Estimates for ideal, clean interfaces

ML-predicted r2SCAN+rVV10 gives MgCu2 (111) deposited on hexagonal CdSe (10-10) (remark: this method failed a lab check: work of separation) a separation work of 1.25 J m⁻².
ML-predicted r2SCAN+rVV10 predicts that Zr2InN (0001) deposited on YIr2 (100) has a separation work of 4.23 J m⁻².
ML-predicted r2SCAN+rVV10 predicts that Ti3InN (111) deposited on PdTe (10-10) has a separation work of 2.56 J m⁻².
ML-predicted r2SCAN+rVV10 gives HfC (100) deposited on HfGe2 (010) a separation work of 2.31 J m⁻².
ML-predicted r2SCAN+rVV10 gives TaTe2 (20-1) deposited on LaCd (111) a separation work of 1.53 J m⁻².
ML-predicted r2SCAN+rVV10 gives LaCuO3 (11-20) deposited on Ta2C (0001) a separation work of 5.87 J m⁻².
ML-predicted r2SCAN+rVV10 predicts that RuO2 (110) deposited on NbIr (100) has a separation work of 4.58 J m⁻².
ML-predicted r2SCAN+rVV10 predicts that ScAuSn (100) deposited on CdZnTe2 (100) [zincblende (110)] has a separation work of 0.9 J m⁻².
ML-predicted r2SCAN+rVV10 gives Pm-3m LaPb3(100) on Fm-3m Li2Te(110) (remark: this method failed a lab check: work of separation) a separation work of 0.55 J m⁻².
ML-predicted r2SCAN+rVV10 gives Cu3Sn (001) deposited on Mo2N (100) a separation work of 2.45 J m⁻².
ML-predicted r2SCAN+rVV10 gives Cu2S (101) deposited on PdS2 (001) a separation work of 0.52 J m⁻².
ML-predicted r2SCAN+rVV10 gives monoclinic MoO2 (010) deposited on SrHg (111) a separation work of 1.95 J m⁻².